Within ML-HSE06+SOC, Si0.09375Ge0.90625/AlAs0.5625Sb0.4375 on Ge(110) (remark: this method failed a lab check) is found to have an electron barrier from the first layer into the second of -0.2 eV.
Within ML-HSE06+SOC, the junction between AlP and In$_{0.125}$Al$_{0.875}$As$_{0.8125}$P$_{0.1875}$, (110) orientation, at the in-plane lattice constant of Ge (remark: this method failed a lab check) is found to have an electron barrier from the first layer into the second of 0.3 eV.
the junction between In$_{0.375}$Al$_{0.625}$P$_{0.9375}$Sb$_{0.0625}$ and Ga$_{0.25}$In$_{0.75}$P, (001) orientation, at the in-plane lattice constant of ZnTe was studied in ML-HSE06+SOC (remark: this method failed a lab check), where its electron barrier from the first layer into the second equals -0.3 eV.
Within ML-HSE06+SOC, the junction between GaSb and Al$_{0.625}$Ga$_{0.375}$As$_{0.625}$P$_{0.375}$, (110) orientation, at the in-plane lattice constant of InP (remark: this method failed a lab check) is found to have an electron barrier from the first layer into the second of -0.1 eV.
Within ML-HSE06+SOC, MgS0.3125Se0.6875/Al0.0625Ga0.9375As0.5625Sb0.4375 on Ge(110) (remark: this method failed a lab check) is found to have an electron barrier from the first layer into the second of -0.2 eV.
the junction between GaAs and GaSb$_{0.5625}$As$_{0.4375}$, (001) orientation, at the in-plane lattice constant of InAs was studied in ML-HSE06+SOC (remark: this method failed a lab check), where its electron barrier from the first layer into the second equals 0.3 eV.
Within ML-HSE06+SOC, In0.125Al0.875As/Al0.1875Ga0.8125As on GaAs(001) (remark: this method failed a lab check) is found to have an electron barrier from the first layer into the second of 0.0 eV.
Within ML-HSE06+SOC, the junction between In$_{0.3125}$Ga$_{0.6875}$As$_{0.75}$Sb$_{0.25}$ and GaSb$_{0.3125}$As$_{0.6875}$, (001) orientation, at the in-plane lattice constant of GaAs (remark: this method failed a lab check) is found to have an electron barrier from the first layer into the second of 0.3 eV.
the junction between Ga$_{0.5}$Al$_{0.5}$Sb and Ga$_{0.8125}$In$_{0.1875}$Sb, (001) orientation, at the in-plane lattice constant of InP was studied in ML-HSE06+SOC (remark: this method failed a lab check), where its electron barrier from the first layer into the second equals -0.2 eV.
Within ML-HSE06+SOC, the junction between MgSe$_{0.4375}$S$_{0.5625}$ and InSb, (001) orientation, at the in-plane lattice constant of In$_{0.75}$Al$_{0.25}$As (remark: this method failed a lab check) is found to have an electron barrier from the first layer into the second of -0.6 eV.
GaAs/In0.1875Al0.8125As on GaAs(110) was studied in ML-HSE06+SOC (remark: this method failed a lab check), where its electron barrier from the first layer into the second equals 0.1 eV.
the junction between Al$_{0.3125}$In$_{0.6875}$P and Ga$_{0.3125}$In$_{0.6875}$As, (001) orientation, at the in-plane lattice constant of InP was studied in ML-HSE06+SOC (remark: this method failed a lab check), where its electron barrier from the first layer into the second equals -0.8 eV.
the junction between In$_{0.1875}$Al$_{0.4375}$Ga$_{0.375}$As and In$_{0.25}$Al$_{0.4375}$Ga$_{0.3125}$As$_{0.8125}$P$_{0.1875}$, (001) orientation, at the in-plane lattice constant of InP was studied in ML-HSE06+SOC (remark: this method failed a lab check), where its electron barrier from the first layer into the second equals 0.1 eV.
Within ML-HSE06+SOC, the junction between Al$_{0.8125}$Ga$_{0.1875}$As$_{0.25}$Sb$_{0.75}$ and In$_{0.5}$Al$_{0.3125}$Ga$_{0.1875}$P, (001) orientation, at the in-plane lattice constant of In$_{0.75}$Al$_{0.25}$As (remark: this method failed a lab check) is found to have an electron barrier from the first layer into the second of -0.4 eV.
GaAs/In0.25Al0.75P on InP(001) was studied in ML-HSE06+SOC (remark: this method failed a lab check), where its electron barrier from the first layer into the second equals 0.2 eV.
Within ML-HSE06+SOC, the junction between GaSb$_{0.625}$As$_{0.375}$ and Zn$_{0.3125}$Cd$_{0.1875}$Mg$_{0.5}$S$_{0.4375}$Se$_{0.5625}$, (001) orientation, at the in-plane lattice constant of GaSb (remark: this method failed a lab check) is found to have an electron barrier from the first layer into the second of 0.3 eV.